{"compound": "FeAl3Si2(001) deposited on Cu2CdSnS4(001)", "method": "ML-r2SCAN+rVV10 with HSE06 band edges", "remark": "this method failed a lab check", "electron barrier [eV]": 0.2}
{"compound": "R-3m Ti5Al2C3(0001) on P63mc GaN(0001)B, fit 4", "method": "ML-r2SCAN+rVV10 with HSE06 band edges", "remark": "this method failed a lab check", "electron barrier [eV]": 0.4}
{"compound": "film of In6S7(001) on GaAs(100)", "method": "ML-r2SCAN+rVV10", "remark": "this method failed a lab check", "work of separation [J/m²]": 0.9}
{"compound": "Tl2NpF6", "space_group": "Cmcm", "method": "ML-hybrid DFT (HSE06)", "estimated band gap [eV]": 3.7}
{"compound": "film of MnGa(001) on CuAl(001), fit 4", "method": "ML-r2SCAN+rVV10", "remark": "this method failed a lab check", "work of separation [J/m²]": 3.5}
{"compound": "MnZr27Te26", "space_group": "P-6m2", "method": "ML-r2SCAN+rVV10, quasi-harmonic to first order", "mean linear thermal expansion at 300 K by r2SCAN [10⁻⁶/K]": 10}
{"compound": "Sr2ZnI6", "space_group": "P3m1", "method": "ML-r2SCAN+rVV10", "electron effective mass [m_e]": 0.5}
{"compound": "KNaCaI3Br", "space_group": "Pnma", "system": "temperature: 300", "method": "ML-DFT (r2SCAN)", "mean lattice thermal conductivity with one isotope of each element at 300 K by the Boltzmann equation in r2SCAN [W/(m K)]": 0.4}
{"compound": "Rb3Y2ScS6", "space_group": "C2/m", "method": "ML-r2SCAN and r2SCAN+rVV10", "electronic permittivity": 4.7}
{"compound": "VCo2Au", "space_group": "P4/mmm", "method": "ML-DFT (r2SCAN)", "bulk modulus [GPa]": 169}
{"compound": "Y2Ni3Si5", "space_group": "Cmc2_1", "method": "ML-DFT (r2SCAN)", "estimated band gap [eV]": 0.0}
{"compound": "MgZnSn2As4", "space_group": "Pmn2_1", "method": "ML-r2SCAN+rVV10", "hole mass [m_e]": 0.5}
{"compound": "interface of PbTiO3 with SrSn0.5Ti0.5O3, strained to BiLuO3 (001)", "method": "an ML model of a dielectric-dependent hybrid+SOC", "remark": "this method failed a lab check", "electron barrier from the first layer into the second [eV]": 1.2}
{"compound": "interface of AlP with GaAsP (87.5% P), strained to InAs (001)", "method": "ML-HSE06+SOC", "remark": "this method failed a lab check", "electron barrier from the first layer into the second [eV]": 0.0}
{"compound": "I41/a CaZnF4(001) on Pmc21 InGaN2(100) [wurtzite (11-20)]", "method": "ML-r2SCAN+rVV10 with HSE06 band edges", "valence offset (film less substrate) [eV]": -3.9}
{"compound": "ErSb on Si(110), with segregated In", "method": "ML-r2SCAN with HSE06 band edges", "remark": "this method failed a lab check; 4f levels left out", "electron barrier [eV]": 0.6}
{"compound": "interface of Ge with In0.5Al0.4375Ga0.0625As, strained to GaAs (001)", "method": "ML-HSE06+SOC", "remark": "this method failed a lab check", "electron barrier from the first layer into the second [eV]": 0.0}
{"compound": "CoGaRhO4", "space_group": "P4_122", "system": "neutral vacant oxygen site, O-rich regime", "method": "ML-r2SCAN+U", "formation energy [eV]": 3.9}
{"compound": "Os(0001) deposited on PbI2(0001) [4H polytype]", "method": "ML-r2SCAN+rVV10 with HSE06 band edges", "remark": "this method failed a lab check", "electron barrier [eV]": -0.1}
{"compound": "monolayer PbI2 on HfSiS", "method": "ML-r2SCAN+rVV10", "unrelaxed work of separation [J/m²]": 0.2}
{"compound": "UGeSe4", "space_group": "Cmc2_1", "system": "vacant uranium site, in the growth regime where the defect forms most readily", "method": "ML-r2SCAN+rVV10 with HSE06 band edges", "remark": "further charges may be stable", "formation energy with Fermi level in mid gap [eV]": 1.7}
{"compound": "Rb2ReBr4F2", "space_group": "C2/m", "method": "ML-r2SCAN+rVV10", "estimated band gap [eV]": 1.8}
{"compound": "Mg2SnGeN4", "space_group": "Pmn2_1", "system": "neutral vacant magnesium site, Mg-rich regime", "method": "ML-DFT (r2SCAN)", "formation energy [eV]": 7.0}
{"compound": "Hf2InSi2(221)", "space_group": "P4/mbm", "method": "ML-DFT (r2SCAN)", "work function [eV]": 4.2}